{"compound": "niobium(110) in contact with calcium stannate (001)", "method": "ML-r2SCAN+rVV10 with HSE06 band edges", "Ec − EF at the interface [eV]": 0.11}
{"compound": "CuPd(110) in contact with Ti-terminated lead titanate (100)", "method": "ML-r2SCAN+rVV10 with HSE06 band edges", "Ec − EF at the interface [eV]": 1.11}
{"compound": "Pt(111) on Si2N2O(010) (sinoite structure)", "method": "ML-r2SCAN+rVV10 with HSE06 band edges", "Ec − EF at the interface [eV]": 4.69}
{"compound": "lead(001) in contact with calcium titanate (100)", "method": "ML-r2SCAN+rVV10 with HSE06 band edges", "Ec − EF at the interface [eV]": 0.23}
{"compound": "Ga(010) on Pb-ended PbTiO3(100) (tetragonal perovskite structure)", "method": "ML-r2SCAN+rVV10 with HSE06 band edges", "Ec − EF at the interface [eV]": 1.36}
{"compound": "molybdenum(110) in contact with lithium tantalate (10−10)", "method": "ML-r2SCAN+rVV10 with HSE06 band edges", "Ec − EF at the interface [eV]": 0.98}
{"compound": "barium(110) in contact with bismuth oxychloride (001)", "method": "ML-r2SCAN+rVV10 with HSE06 band edges", "Ec − EF at the interface [eV]": -0.15}
{"compound": "CuAu(101) on NaTaO3(001) (orthorhombic perovskite structure)", "method": "ML-r2SCAN+rVV10 with HSE06 band edges", "Ec − EF at the interface [eV]": 0.45}
{"compound": "nickel(111) in contact with strontium fluoride (110)", "method": "ML-r2SCAN+rVV10 with HSE06 band edges", "Ec − EF at the interface [eV]": 3.96}
{"compound": "iron(110) in contact with corundum-type gallium oxide (0001)", "method": "ML-r2SCAN+rVV10 with HSE06 band edges", "Ec − EF at the interface [eV]": 1.36}
{"compound": "Sn(100) on Mg2SiO4(100) (olivine structure)", "method": "ML-r2SCAN+rVV10 with HSE06 band edges", "Ec − EF at the interface [eV]": 3.54}
{"compound": "titanium aluminide (101) in contact with strontium fluoride (110)", "method": "ML-r2SCAN+rVV10 with HSE06 band edges", "Ec − EF at the interface [eV]": 2.55}
{"compound": "ruthenium(0001) in contact with yttrium orthoaluminate (001)", "method": "ML-r2SCAN+rVV10 with HSE06 band edges", "Ec − EF at the interface [eV]": 3.54}
{"compound": "silver(001) in contact with 4H-type silicon carbide (11−20)", "method": "ML-r2SCAN+rVV10 with HSE06 band edges", "Ec − EF at the interface [eV]": 1.52}
{"compound": "ruthenium aluminide (110) in contact with gallium phosphate (01−12)", "method": "ML-r2SCAN+rVV10 with HSE06 band edges", "Ec − EF at the interface [eV]": 2.45}
{"compound": "scandium trialuminide (111) in contact with zinc metatitanate (0001)", "method": "ML-r2SCAN+rVV10 with HSE06 band edges", "Ec − EF at the interface [eV]": 1.04}
{"compound": "titanium aluminide (101) in contact with rutile-type germanium dioxide (110)", "method": "ML-r2SCAN+rVV10 with HSE06 band edges", "Ec − EF at the interface [eV]": 0.48}
{"compound": "Cu3Au(111) in contact with baddeleyite-type zirconia(111)", "method": "ML-r2SCAN+rVV10 with HSE06 band edges", "Ec − EF at the interface [eV]": 1.46}
{"compound": "Cu(111) on CaSnO3(001) (orthorhombic perovskite structure)", "method": "ML-r2SCAN+rVV10 with HSE06 band edges", "Ec − EF at the interface [eV]": 0.81}
{"compound": "molybdenum(110) in contact with K-terminated potassium magnesium fluoride (001)", "method": "ML-r2SCAN+rVV10 with HSE06 band edges", "Ec − EF at the interface [eV]": 5.24}
{"compound": "silver(001) in contact with lanthanum oxyorthosilicate (100)", "method": "ML-r2SCAN+rVV10 with HSE06 band edges", "Ec − EF at the interface [eV]": 2.88}
{"compound": "tantalum(110) in contact with potassium chloride (110)", "method": "ML-r2SCAN+rVV10 with HSE06 band edges", "Ec − EF at the interface [eV]": 1.69}
{"compound": "copper(111) in contact with calcium oxide (001)", "method": "ML-r2SCAN+rVV10 with HSE06 band edges", "Ec − EF at the interface [eV]": 2.85}
{"compound": "lead(111) in contact with lithium niobate (11−20)", "method": "ML-r2SCAN+rVV10 with HSE06 band edges", "Ec − EF at the interface [eV]": 0.63}